Rough figures, taken from calculations and perturbed at random

1. cubic zinc sulfide, sulfur monovacancy adjacent to a zinc monovacancy (V_{S}–V_{Zn}): approximate HSE06 hybrid DFT binding energy Eb for V_{S}^2+ + V_{Zn}^2- → (V_{S}-V_{Zn})^0 (energy released on pairing) 2.52 eV
2. wurtzite AlN (P63mc), Zr on Al's site next to a vacancy of Al: approximate HSE06 hybrid DFT (remark: at or just beyond a band edge in HSE06) (2-/3-) triple acceptor level above the valence band 5.47 eV
3. 3C-SiC (F-43m), N on C's site next to O on C's site: approximate HSE06 hybrid DFT (3+/2+) triple donor level above the valence band 1.45 eV
4. zinc blende gallium arsenide, selenium atom occupying an arsenic lattice site adjacent to a selenium atom occupying an arsenic lattice site (Se_{As}–Se_{As}): approximate HSE06 hybrid DFT (remark: the host may rearrange around Se_As–Se_As(0); at or just beyond a band edge in HSE06) (2+/0) transition level above the valence band 0.97 eV
5. o-hafnium oxide (No. 29), aluminum atom occupying a hafnium lattice site adjacent to a tantalum atom occupying a hafnium lattice site (Al_{Hf}–Ta_{Hf}): approximate HSE06 hybrid DFT (2+/+) double donor level below the conduction band 6.1 eV
6. cuprite cuprous oxide, chlorine atom occupying an oxygen lattice site adjacent to a chlorine atom occupying an oxygen lattice site (Cl_{O}–Cl_{O}): approximate HSE06 hybrid DFT (-/2-) double acceptor level above the valence band 2.55 eV
7. wurtzite gallium nitride (No. 186), boron atom occupying a gallium lattice site adjacent to the nitrogen self-interstitial (B_{Ga}–N_{i}): approximate HSE06 hybrid DFT binding energy Eb for B_{Ga}^0 + N_{i}^+ → (B_{Ga}-N_{i})^+ (energy released on pairing) 1.37 eV
8. zinc-blende CdTe (F-43m), As on Te's site next to interstitial H: approximate HSE06 hybrid DFT binding energy Eb for Fermi energy at the conduction band edge (energy released on pairing) 0.81 eV
9. HZO (No. 7), magnesium atom occupying a hafnium lattice site adjacent to a tantalum atom occupying a hafnium lattice site (Mg_{Hf}–Ta_{Hf}), modeled as an ordered alloy: approximate HSE06 hybrid DFT (-/2-) double acceptor level above the valence band 4.8 eV
10. sapphire (alumina), calcium atom occupying an aluminum lattice site adjacent to an aluminum monovacancy (Ca_{Al}–V_{Al}): approximate HSE06 hybrid DFT (remark: Ca_Al–v_Al(+2) can rearrange into a lower defect; the host may rearrange around Ca_Al–v_Al(+2); Ca_Al–v_Al(+1) can rearrange into a lower defect; a lower state of Ca_Al–v_Al(+1) may be missing; Ca_Al–v_Al can rearrange into a lower defect) (2+/+) double donor level above the valence band 0.33 eV
11. α-germanium, substitutional silicon impurity adjacent to interstitial lithium (Si_{Ge}–Li_{i}): approximate HSE06 hybrid DFT binding energy Eb for Si_{Ge}^0 + Li_{i}^+ → (Si_{Ge}-Li_{i})^+ (energy released on pairing) -0.08 eV
12. α-quartz silica, sulfur atom occupying an oxygen lattice site adjacent to the oxygen self-interstitial (S_{O}–O_{i}): approximate HSE06 hybrid DFT binding energy Eb for S_{O}^0 + O_{i}^2- → (S_{O}-O_{i})^2- (energy released on pairing) 1.18 eV
13. zircon-type ZrSiO4 (No. 141), S_{i} migration, charge state +2: approximate r2SCAN meta-GGA [0 0 1] migration barrier 1.65 eV
14. bixbyite indium oxide, titanium atom occupying an indium lattice site adjacent to an indium monovacancy (Ti_{In}–V_{In}): approximate HSE06 hybrid DFT (remark: the host may rearrange around Ti_In–v_In(+2); v_In(+2) can rearrange into a lower defect; the host may rearrange around v_In(+2)) binding energy Eb for Fermi level at the host's own trapped hole's level (energy released on pairing) -0.14 eV
15. molybdenite (molybdenum disulfide) (No. 194), fluorine atom occupying a sulfur lattice site adjacent to a molybdenum monovacancy (F_{S}–V_{Mo}): approximate HSE06 hybrid DFT (-/2-) double acceptor level below the conduction band 0.56 eV
16. IGZO (No. 10), aluminum atom occupying a gallium lattice site adjacent to an indium monovacancy (Al_{Ga}–V_{In}), modeled as an ordered alloy: approximate HSE06 hybrid DFT (remark: Al_Ga–v_In(-2) can rearrange into a lower defect; Al_Ga–v_In can rearrange into a lower defect) (2-/3-) triple acceptor level above the valence band 1.77 eV
17. GeO2 (P42/mnm), Cl migration by the interstitial mechanism, rutile, charge -1: approximate HSE06 hybrid DFT (remark: In r2SCAN a form with the displaced host atom further from the guest, or the host further rearranged, lies up to 0.3 eV below the lowest compact form) [0 0 1] migration barrier 0.06 eV
18. HfSiO4 (I41/amd), Mo migration by the interstitial mechanism, zircon-type, charge +2, unpaired electrons: 2: approximate HSE06 hybrid DFT [0 0 1] migration barrier 0.77 eV
19. beta-silicon nitride, silicon-on-nitrogen antisite adjacent to a titanium atom occupying a silicon lattice site (Si_{N}–Ti_{Si}): approximate HSE06 hybrid DFT binding energy Eb for neutral defects (energy released on pairing) 1.71 eV
20. beta-gallium oxide (No. 12), aluminum atom occupying a gallium lattice site adjacent to a zirconium atom occupying a gallium lattice site (Al_{Ga}–Zr_{Ga}): approximate HSE06 hybrid DFT binding energy Eb for Al_{Ga}^0 + Zr_{Ga}^+ → (Al_{Ga}-Zr_{Ga})^+ (energy released on pairing) -0.1 eV
21. c-boron nitride, silicon atom occupying a boron lattice site adjacent to a boron monovacancy (Si_{B}–V_{B}): approximate HSE06 hybrid DFT (-/2-) double acceptor level above the valence band 3.11 eV
22. AlAs (F-43m), Ca migration by the interstitial mechanism, zinc-blende, charge +2: approximate HSE06 hybrid DFT migration energy (Em) for three-dimensional transport 1.35 eV
23. cubic boron arsenide (No. 216), silicon atom occupying a boron lattice site adjacent to a silicon atom occupying a boron lattice site (Si_{B}–Si_{B}): approximate HSE06 hybrid DFT (2+/+) double donor level below the conduction band 0.75 eV
24. disilicon dinitride oxide (No. 36), boron atom occupying a silicon lattice site adjacent to a phosphorus atom occupying a silicon lattice site (B_{Si}–P_{Si}): approximate HSE06 hybrid DFT binding energy Eb for B_{Si}^- + P_{Si}^- → (B_{Si}-P_{Si})^2- (energy released on pairing) -0.17 eV
25. rutile tin dioxide, antimony atom occupying a tin lattice site adjacent to a zinc atom occupying a tin lattice site (Sb_{Sn}–Zn_{Sn}): approximate HSE06 hybrid DFT binding energy Eb for Sb_{Sn}^+ + Zn_{Sn}^0 → (Sb_{Sn}-Zn_{Sn})^+ (energy released on pairing) 0.31 eV
26. wurtzite beryllium oxide (No. 186), beryllium monovacancy adjacent to interstitial hydrogen (V_{Be}–H_{i}): approximate HSE06 hybrid DFT (-/3-) transition level above the valence band 7.6 eV
27. diamond cubic Si (Fd-3m), Ga on Si's site next to interstitial Mn: approximate HSE06 hybrid DFT binding energy Eb for neutral defects (energy released on pairing) 1.51 eV
28. magnesium oxide (No. 225), nitrogen atom occupying an oxygen lattice site adjacent to a titanium atom occupying a magnesium lattice site (N_{O}–Ti_{Mg}): approximate HSE06 hybrid DFT binding energy Eb for N_{O}^- + Ti_{Mg}^0 → (N_{O}-Ti_{Mg})^- (energy released on pairing) -0.27 eV
29. monoclinic zirconia, gallium atom occupying a zirconium lattice site adjacent to a niobium atom occupying a zirconium lattice site (Ga_{Zr}–Nb_{Zr}): approximate HSE06 hybrid DFT (0/-) acceptor level below the conduction band 1.05 eV
30. Pt (Fm-3m), Sn migration by the vacancy mechanism, fcc, on Pt's site, paired with a vacancy of Pt: approximate r2SCAN meta-GGA migration energy (Em) for three-dimensional transport 1.06 eV
31. cubic diamond (carbon), substitutional beryllium impurity adjacent to a substitutional sulfur impurity (Be_{C}–S_{C}): approximate HSE06 hybrid DFT (remark: at or just beyond a band edge in HSE06) (+/0) donor level above the valence band 0.28 eV
32. rutile titanium dioxide (No. 136), gallium atom occupying a titanium lattice site adjacent to a magnesium atom occupying a titanium lattice site (Ga_{Ti}–Mg_{Ti}): approximate HSE06 hybrid DFT (remark: sensitive to the host's soft mode; the host may rearrange around Ga_Ti–Mg_Ti(+2)) binding energy Eb for Ga_{Ti}^+ + Mg_{Ti}^0 + h⁺ → (Ga_{Ti}-Mg_{Ti})^2+ (energy released on pairing) 0.58 eV